Approximate values from a learned model for possibly hypothetical materials

ML-r²SCAN+rVV10 with HSE06 band edges run on AgP15 (P-1), C on P's site (remark: further charges may be stable) finished: transition level below conduction band (0/-1) = 1.10 eV
ML-DD-RSH-CAM run on CaAu2O4 (No. 88), N replacing O (N_O) (remark: further charges may be stable) finished: transition level below conduction band (0/-1) = 1.03 eV
ML-HSE run on AgCuLaSiTe4 (I-4), Cu vacancy (remark: further charges may be stable) finished: transition level below conduction band (0/-1) = 0.91 eV
ML-r²SCAN+rVV10 with HSE06 band edges run on As2Te3 (P21/c), Te on As's site (remark: further charges may be stable) finished: transition level below conduction band (0/-1) = 0.44 eV
ML-HSE run on ZnBe2Se3 (Cc), N on Se's site (remark: further charges may be stable) finished: transition level below conduction band (0/-1) = 3.43 eV
ML-r²SCAN with HSE06 band edges run on NaCu2PSe4 (No. 121), Na monovacancy (V_Na) (remark: further charges may be stable) finished: transition level below conduction band (0/-1) = 1.73 eV
ML-r²SCAN with HSE06 band edges run on RaAl2Sb2O7 (No. 155), O monovacancy (V_O) (remark: further charges may be stable) finished: transition level below conduction band (0/-1) = 0.09 eV
ML-r²SCAN+rVV10 with HSE06 band edges run on GaAlSb2 (P-4m2), Ge on Sb's site (remark: further charges may be stable) finished: transition level below conduction band (0/-1) = 1.04 eV
ML-r²SCAN+rVV10 with HSE06 band edges run on Al2BiSb (No. 122), Ni replacing Al (Ni_Al) (remark: further charges may be stable) finished: transition level below conduction band (0/-1) = 1.05 eV
ML-HSE run on tin(IV) selenide (SnSe2) (No. 122), N replacing Se (N_Se) (remark: further charges may be stable) finished: transition level below conduction band (0/-1) = 1.13 eV
ML-r²SCAN with HSE06 band edges run on YCuSe2 (No. 12), P replacing Se (P_Se) (remark: further charges may be stable) finished: transition level below conduction band (0/-1) = 1.66 eV
ML-HSE run on La4Al2O9 (P21/c), Zr on La's site (remark: further charges may be stable) finished: transition level below conduction band (0/-1) = 0.28 eV
ML-HSE run on BaYCuSe3 (No. 63), K replacing Ba (K_Ba) (remark: further charges may be stable) finished: transition level below conduction band (0/-1) = 1.76 eV
ML-r²SCAN with HSE06 band edges run on YZn3N3 (P63/mmc), Zr on Y's site (remark: further charges may be stable) finished: transition level below conduction band (0/-1) = 0.01 eV
ML-HSE run on CaCuP (No. 194), O replacing P (O_P) (remark: further charges may be stable) finished: transition level below conduction band (0/-1) = 0.21 eV
ML-r²SCAN with HSE06 band edges run on ordered Ge0.5Si0.5S2 (No. 82), F replacing S (F_S) (remark: further charges may be stable) finished: transition level below conduction band (0/-1) = 1.46 eV
ML-r²SCAN with HSE06 band edges run on Y2CdF8 (P21/c), Cd on F's site (remark: further charges may be stable) finished: transition level below conduction band (0/-1) = 1.49 eV
ML-DD-RSH-CAM run on gallium tantalate (GaTaO4) (No. 13), vanadium replacing Ta (remark: further charges may be stable) finished: transition level below conduction band (0/-1) = 2.46 eV
ML-r²SCAN with HSE06 band edges run on A-type scandia, Al replacing Sc (Al_Sc) (remark: further charges may be stable) finished: transition level below conduction band (0/-1) = 0.27 eV
ML-r²SCAN with HSE06 band edges run on Ba4PtTi2O10 (No. 64), C replacing O (C_O) (remark: further charges may be stable) finished: transition level below conduction band (0/-1) = 1.40 eV
ML-r²SCAN+rVV10 with HSE06 band edges run on ordered Hg0.25Cd0.75Te (No. 215), Mg replacing Cd (Mg_Cd) (remark: further charges may be stable) finished: transition level below conduction band (0/-1) = 0.01 eV
ML-HSE run on ordered Ba0.25Sr0.75O (No. 65), Se replacing O (Se_O) (remark: further charges may be stable) finished: transition level below conduction band (0/-1) = 0.01 eV
ML-HSE run on CaMg3SiN4 (No. 88), B replacing N (B_N) (remark: further charges may be stable) finished: transition level below conduction band (0/-1) = 1.49 eV
ML-r²SCAN with HSE06 band edges run on InAsS4 (No. 82), Ni replacing In (Ni_In) (remark: further charges may be stable) finished: transition level below conduction band (0/-1) = 2.05 eV